A fitted model's guesses for possibly hypothetical materials (not calculations).

Se3 Si1 Zn1 (No. 15), Zn_i diffusion, ion charge: 2, path: the easiest | ML-HSE06 on a learned potential's paths | migration barrier: 0.6 eV
K1 Na1 O4 Se1 (No. 82), migration of the O vacancy, ion charge: -2, path: the easiest | ML-HSE06 on a learned potential's paths | migration barrier: 0.5 eV
Mg2 O4 Si1 (No. 148), O_i diffusion, path: the easiest | ML-HSE06 on a learned potential's paths | migration barrier: 0.8 eV
Be2ZrO4 (beryllium zirconium oxide) (No. 55), migration of the Be vacancy, ion charge: 2, path: the easiest | ML-r²SCAN on a learned potential's paths | migration barrier: 1.0 eV
Al4SnS7 (aluminum tin sulfide) (No. 7), migration of the S vacancy, ion charge: -2, path: the easiest | ML-r²SCAN on a learned potential's paths | migration barrier: 1.2 eV
Ba2N (barium nitride) (No. 166), migration of the Ba vacancy, path: the easiest | ML-r²SCAN+rVV10 on a learned potential's paths | migration barrier: 0.6 eV
In3 N5 O6 (No. 36), migration of the In vacancy, ion charge: 1, path: the easiest | ML-HSE06 on a learned potential's paths | migration barrier: 1.4 eV
Ca3 N2 P4 Sr3 (No. 189), migration of the Ca vacancy, ion charge: 2, path: the easiest | ML-HSE06 on a learned potential's paths | migration barrier: 1.1 eV
CoPd3O6 (cobalt palladium oxide) (No. 65), O_i diffusion, ion charge: -2, path: the easiest | ML-r²SCAN+U on a learned potential's paths | migration barrier: 0.8 eV
TiNb3 intermetallic (No. 225), migration of the Nb vacancy, path: the easiest | ML-r²SCAN on a learned potential's paths | migration barrier: 0.5 eV
Sc2S3 (scandium sulfide) (No. 167), migration of the Sc vacancy, ion charge: 3, path: the easiest | ML-HSE06 on a learned potential's paths | migration barrier: 1.3 eV
C5H8N4O (No. 14), H_i diffusion, ion charge: 1, path: the easiest | ML-r²SCAN on a learned potential's paths | migration barrier: 0.5 eV
Ta8SeS (C2/m), S migration by the vacancy mechanism, path: the easiest | ML-r²SCAN on a learned potential's paths | migration barrier: 2.7 eV
As1 S2 Sb1 Se1 (No. 62), migration of the Se vacancy, ion charge: 2, path: the easiest | ML-r²SCAN+rVV10 on a learned potential's paths | migration barrier: 0.8 eV
LaTiO3 (lanthanum titanium oxide) (No. 62), O_i diffusion, ion charge: -2, path: the easiest | ML-r²SCAN+U on a learned potential's paths | migration barrier: 0.3 eV
Bi2CuO4 (P4/ncc), O migration by the vacancy mechanism, charge: -2, path: the easiest | ML-r²SCAN on a learned potential's paths | migration barrier: 0.6 eV
Co1 Cs1 I6 Na1 Rb1 (No. 71), migration of the Na vacancy, ion charge: 1, path: the easiest | ML-r²SCAN+U+rVV10 on a learned potential's paths | migration barrier: 0.7 eV
YBe3As3 (yttrium beryllium arsenide) (No. 148), migration of the Y vacancy, ion charge: 2, path: the easiest | ML-HSE06 on a learned potential's paths | migration barrier: 1.8 eV
CuRuF4 (P21), Cu migration by the vacancy mechanism, charge: 2, path: the easiest | ML-r²SCAN on a learned potential's paths | migration barrier: 0.6 eV
MgMnTe2 (magnesium manganese telluride) (No. 160), migration of the Mg vacancy, ion charge: 2, path: the easiest | ML-r²SCAN+rVV10 on a learned potential's paths | migration barrier: 0.7 eV
Sr2AlTaO6 (strontium aluminum tantalum oxide) (No. 225), migration of the O vacancy, ion charge: -2, path: the easiest | ML-r²SCAN on a learned potential's paths | migration barrier: 0.9 eV
NaLi2AcAs2 (sodium lithium actinium arsenide) (No. 164), migration of the Ac vacancy, path: the easiest | ML-r²SCAN on a learned potential's paths | migration barrier: 2.1 eV
ordered Zr0.5Ti0.5O2 (No. 65), migration of the Zr vacancy, ion charge: 2, path: the easiest | ML-r²SCAN on a learned potential's paths | migration barrier: 2.5 eV
Sr2Ca3NiO6 (strontium calcium nickel oxide) (No. 146), migration of the Ca vacancy, ion charge: 2, path: the easiest | ML-r²SCAN+U on a learned potential's paths | migration barrier: 1.6 eV